Compound & Symmetry & Case & Method & Result \\
\hline
LiCO2 & R-3m, rhombohedral & temperature: 300 & ML-DFT-r2SCAN & mean lattice thermal conductivity with one isotope of each element at 300 K by the Boltzmann equation in r2SCAN 2.81 W/(m K) \\
RbTl2U3S8 & P3112 & at 300 K & ML-r2SCAN+rVV10 & isotopically pure lattice thermal conductivity 0.85 W/(m K) \\
Li5BiSb2PdO11 & P-3m1 & at 300 K & ML-DFT-r2SCAN & isotopically pure lattice thermal conductivity 4.9 W/(m K) \\
Sc2Ra3O5Po & P4/mmm, tetragonal & at 300 kelvin & ML-DFT-r2SCAN & isotopically pure lattice thermal conductivity 3.20 W/(m K) \\
Sn3Ti4Hf2N12 & Cccm, orthorhombic & - & ML-DFT-r2SCAN & mean lattice thermal conductivity with one isotope of each element at 300 K by the Boltzmann equation in r2SCAN 5.2 W/(m K) \\
Mg3SbP & R3c & - & ML-r2SCAN+rVV10 & mean lattice thermal conductivity with one isotope of each element at 300 K by the Boltzmann equation in r2SCAN 2.53 W/(m K) \\
Cd12Zn8Se5S15 & R3m, rhombohedral & - & ML-r2SCAN+rVV10 & mean lattice thermal conductivity with one isotope of each element at 300 K by the Boltzmann equation in r2SCAN 4.9 W/(m K) \\
ThSe2Cl2 & P-1, triclinic & at 300 kelvin & ML-r2SCAN+rVV10 & isotopically pure lattice thermal conductivity 1.89 W/(m K) \\
Al2SrSb2O7 & R32, rhombohedral & at 300 kelvin & ML-DFT-r2SCAN & isotopically pure lattice thermal conductivity 3.9 W/(m K) \\
Rb2BaCeS4 & Imma & temperature: 300 & ML-r2SCAN+rVV10 & mean lattice thermal conductivity with one isotope of each element at 300 K by the Boltzmann equation in r2SCAN 2.18 W/(m K) \\
Al2Mg2Te2S3 & P-3m1, trigonal & at 300 kelvin & ML-r2SCAN+rVV10 & isotopically pure lattice thermal conductivity 4.3 W/(m K) \\
CaFeV2O7 & P-1 & at 300 K & ML-r2SCAN+U & isotopically pure lattice thermal conductivity 2.67 W/(m K) \\
KHg(CN)2Cl·H2O & Pnma, orthorhombic & at 300 kelvin & ML-DFT-r2SCAN & isotopically pure lattice thermal conductivity 0.74 W/(m K) \\
Al2ON2 & I4/mmm, tetragonal & at 300 kelvin & ML-DFT-r2SCAN & isotopically pure lattice thermal conductivity 69 W/(m K) \\
K2Pb2Te5 & Pbcn & temperature: 300 & ML-DFT-r2SCAN & mean lattice thermal conductivity with one isotope of each element at 300 K by the Boltzmann equation in r2SCAN 0.33 W/(m K) \\
Nb2Y2Te3Se2S2 & P-1, triclinic & temperature: 300 & ML-DFT-r2SCAN & mean lattice thermal conductivity with one isotope of each element at 300 K by the Boltzmann equation in r2SCAN 3.6 W/(m K) \\